Estimates, from a fitted model

For each compound: ML-estimated highest optical mode frequency [cm⁻¹]; ML-estimated Debye temperature [kelvins]; ML-estimated heat of formation [eV/atom]; ML-estimated modulus of compression [GPa]; ML-estimated thermal conductivity [W m⁻¹ K⁻¹]
KTe5Ag = 170, 132, -0.29, 19, 0.57
CuCs2Te2 = 200, 127, -0.9, 16, 0.57
TbTa3 = 190, 170, 0.04, 130, 10.8
YFeGe1.6Si0.4O7 (P21/m) = 950, 511, -2.5, 140, 3.87
BiLa3Se6 = 190, 224, -1.8, 61, 0.72
SnGa2MgO6 = 730, 547, -2.3, 170, 7.9
KTeNC = 2100, 159, -0.23, 15, 1.60
GdC4N3 = 2200, 331, -0.28, 55, 5.4